Machine-learning estimates, not calculations

| crystal | space group | case | method | result |
|---|---|---|---|---|
| Si | - | mobile interstitial Pd with charge +2, diamond-cubic | ML-r2SCAN | migration barrier 0.66 eV |
| BeO | - | Sc_Be bound to a nearest-neighbour Be vacancy in the -1 charge state, wurtzite | ML-estimated r2SCAN | kinetic barrier to long-range diffusion 2.31 eV |
| germanium(IV) oxide (GeO2) | P42/mnm | interstitial vanadium diffusion, rutile, charge state +2 | ML-estimated DFT-r2SCAN | migration barrier 1.44 eV |
| Ag | Fm-3m | F on Ag moving with a neighbouring V_Ag, fcc | surrogate r2SCAN | energy barrier for diffusion (excluding formation) 0.55 eV |
| SiO2 | P3221 | Ge_i in the +4 charge state, α-quartz | ML-estimated r2SCAN | migration enthalpy 0.69 eV |
| rock-salt MgO | - | interstitial Sc atom carrying total charge +1 | ML-estimated r2SCAN | migration energy 1.14 eV |
| SnO2 | - | C_O–V_O complex in the +2 charge state, rutile | estimated r2SCAN | migration energy 2.1 eV |
| SnO | P4/nmm | migration of interstitial W, tetragonal, charge +3 | surrogate r2SCAN | migration barrier 1.28 eV |